ML-r2SCAN meta-GGA gives the (0001) face of SrSiTeO₆ in No. 149 (from the bulk band edges) an ionization potential of 4.43 eV.
ML-HSE06 hybrid DFT gives the (101) face of PbBrCl in No. 62 (from the bulk band edges) an ionization potential of 7.58 eV.
ML-r²SCAN+U predicts that the (11-20) surface of LiMg2O2F in P-3m1 (from the bulk band edges) has an ionization potential of 5.54 eV.
ML-r2SCAN meta-GGA gives the (10-2) face of TaOAt₂ in No. 12 (from the bulk band edges) an ionization potential of 5.01 eV.
ML-HSE06 hybrid DFT gives the (111) face of Ca₂Mn₃ZnCoO₁₁ in No. 43 (from the bulk band edges) an ionization potential of 6.98 eV.
ML-HSE06 hybrid DFT predicts that the (120) face of Ba₂BeTe₃ in No. 62 (from the bulk band edges) has an ionization potential of 4.47 eV.
ML-r²SCAN+rVV10 predicts that the (100) face of Cs₂AlRe(CN)₆ in No. 225 (from the bulk band edges) has an ionization potential of 5.52 eV.
ML-HSE06 hybrid DFT gives the (-111) surface of C8H7DyO9 in P-1 (from the bulk band edges) (remark: 4f levels left out) an ionization potential of 7.44 eV.
ML-r²SCAN+U gives the (100) face of Cs₄Fe₂O₅ in No. 14 (from the bulk band edges) an ionization potential of 2.75 eV.
ML-HSE06 hybrid DFT gives the (100) face of Cr₂ZrO₈ in No. 31 (from the bulk band edges) an ionization potential of 9.51 eV.
ML-r2SCAN meta-GGA predicts that the (103) face of Mg₂HgZnSe₄ in No. 121 (from the bulk band edges) has an ionization potential of 6.19 eV.
ML-r2SCAN meta-GGA gives the (001) face of Bi₉VO₁₆ in No. 81 (from the bulk band edges) an ionization potential of 5.74 eV.
ML-HSE06 hybrid DFT gives the (10-1) face of K₃AlAs₂ in No. 14 (from the bulk band edges) an ionization potential of 2.52 eV.
ML-r2SCAN meta-GGA gives the (10-12) face of Ca₅O₄(OH)₂ in No. 164 (from the bulk band edges) an ionization potential of 4.36 eV.
ML-r2SCAN meta-GGA predicts that the (010) face of Ca₃Y₂Cu₂PtO₁₀ in No. 12 (from the bulk band edges) has an ionization potential of 3.96 eV.
ML-r2SCAN meta-GGA predicts that the (11-20) face of Y₂(SiN₂)₃ in No. 167 (from the bulk band edges) has an ionization potential of 4.72 eV.